{"formula": "La3Ir2Sn4", "sg": "C2/m", "xc": "ML-r2SCAN", "unscreened plasma frequency [eV]": 2.50}
{"formula": "BaCa2Se3", "sg": "Pmc21", "xc": "ML-r2SCAN+rVV10", "shear modulus G [GPa]": 26.7}
{"formula": "amorphous silicon scandium oxide (Sc/(Si+Sc) = 0.4)", "xc": "an ML model of a learned potential", "density (d) [g/cc]": 2.75}
{"formula": "largely disordered PtSc/a-ZrO2 gate stack", "xc": "ML-r2SCAN", "remark": "a learned potential made the glass", "unrelaxed W_ad [J/m^2]": 4.32}
{"formula": "ordered Na5.5Li5.5TiSb5", "sg": "Cm", "xc": "ML-r2SCAN", "low-frequency dielectric constant": 15.1}
{"formula": "CsNaMnBr4", "sg": "P21/c", "xc": "ML-r2SCAN+U", "incompressibility [GPa]": 14.4}
{"formula": "Hg2TeSe", "sg": "P2/c", "xc": "ML-r2SCAN", "electronic part of the relative permittivity (ε_el)": 12.3}
{"formula": "YSc2Al6Co6Pd3(221) surface", "sg": "P4/mbm", "xc": "ML-r2SCAN", "work function φ [eV]": 4.07}